| crystal | space group | system | method | remark | result |
|---|---|---|---|---|---|
| potassium tetrathiophosphate | P4̄2₁c | (101)-oriented surface | ML-DFT-r2SCAN | - | ionization energy 4.19 eV |
| WI₃ON₇H₄ | Pm | - | ML-DFT-HSE06 | - | estimated band-gap energy 1.66 eV |
| amorphous (SiO₂)₀.₆₃(Sc₂O₃)₀.₂₁₉(Y₂O₃)₀.₁₅₁ | - | - | ML-DFT-r2SCAN | a learned potential made the glass | ΔE_f -3.35 eV/atom |
| yttrium platinum silicide YPt₃Si₇ | R3̄c | - | ML-r2SCAN, quasi-harmonic to first order | - | direction-averaged linear expansion coefficient α_L(300 K) computed with the r2SCAN functional 7.6 ppm/°C |
| samarium magnesium fluoride Sm₇MgF₂₃ | P6₃/m | 300 K | ML-DFT-r2SCAN | - | isotopically pure κ_ph 2.49 W/mK |
| Ba₀.₅Pb₀.₅Zr₀.₅Ge₀.₅O₃/Ba₀.₅Pb₀.₅Hf₀.₂₅Ti₀.₇₅O₃, strained to KNbO₃ (001) | - | - | an ML model of a dielectric-dependent hybrid+SOC | this method failed a lab check | band offset VBM(Ba₀.₅Pb₀.₅Zr₀.₅Ge₀.₅O₃) − VBM(Ba₀.₅Pb₀.₅Hf₀.₂₅Ti₀.₇₅O₃) -0.11 eV |
| BiCuO(AsO4) | P-1 | - | ML-DFT-r2SCAN | without LO-TO splitting | highest-frequency Γ mode without LO–TO splitting 843 1/cm |
| amorphous Y68Si32 oxynitride with 50% N | - | - | ML-r2SCAN with HSE06's shift | a learned potential made the glass; this method failed a lab check | estimated Tauc gap 3.68 eV |